Machine-learned estimates follow: all values approximate what the named method would give, and none is a calculation or measurement. Some random noise has been added.

We report the ML-predicted HSE06 sequential binding energy (energy with which the preformed neutral cluster holds one further neutral interstitial) for one S atom in an interstitial position attached to a vacant site bordered by four B in substitutional positions in silicon as about 5.24 eV.
Next is a single Mn interstitial at the plane of contact between Sc and Si(001) (remark: an idealized interface), where ML-predicted r2SCAN puts the segregation energy (minimum dopant energy over interface sites minus its energy within the semiconductor) at -2.2 eV.
Question: For the Sb(0001)/W2C(111) (ζ-Fe2N structure) junction incorporating an amount of H equivalent to 1.80 ML (remark: this method has passed no lab check, and failed one on pairs that react), what is the relaxed work of adhesion in ML-predicted r2SCAN+rVV10? Answer: about 0.6 J/m².
For reference, the ML-predicted r2SCAN interfacial work of separation (both surfaces relaxed, impurity retained by the one that binds it more strongly) for the Au(111)/orthorhombic perovskite-type LaGaO3(010) interface with O at an areal density of 13.3 nm^-2 (remark: not checked against measurements) is about 0.4 J/m².
Density functional theory with ML-predicted HSE06 puts the vacancy-dopant cluster binding energy (amount by which the neutral cluster lies below all its isolated neutral parts) for the dopant-decorated vacancy SSnV in silicon at about 3.77 eV.
Entry for the Ag(111)-on-ruthenium diboride-type OsB2(210) interface carrying B at an areal density of 3.8 nm^-2 (remark: not checked against measurements): ML-predicted r2SCAN relaxed adhesion energy (work per area to split the interface, minimized over which surface keeps the impurity) = about 1.8 J/m2.
The predicted trap binding energy (last interstitial only, all species neutral, positive if trapped) for an interstitial vanadium atom held at a monovacancy with four Ge substituted in its first shell in Si (Fd-3m), using ML-predicted HSE06, is 2.7 eV.
For a vacancy with three P on neighbouring lattice sites in Ge after capturing one Au atom in an interstitial position, the neutral-interstitial binding energy at the ML-predicted HSE06 level of theory is 4.33 eV.
For Bi at a site normally held by Si at the interface of Si(111) with an overlayer of IrO2 (remark: an idealized interface), ML-predicted r2SCAN gives the solute segregation energy (energy with the dopant at its preferred interface site less that with it in the semiconductor) as -1.8 eV.
For the Re-on-N substitution and substitutional La on the Si site in adjacent positions in the Si2N2O lattice (remark: all defects neutral), we find the ML-predicted HSE06 pairwise binding energy to be 3.2 eV.
What does ML-predicted HSE06 give for the neutral-state binding energy of a defect pair in germanium with Mg on the Ge sublattice next to the O interstitial? 0.9 eV.
Method: ML-predicted HSE06; property: interstitial trapping energy (energy before capture minus energy after, neutral charge states throughout); structure: a single Cl interstitial bound to a monovacancy with one Be substituted in its first shell in Ge (Fd-3m); value: 3.47 eV.
Method: ML-predicted HSE06; property: defect-pair binding energy; structure: a complex of a single Ag atom replacing Mg and Cl at an interstitial site at nearest-neighbour separation in rock-salt MgO (remark: all defects neutral); value: about 0.9 eV.
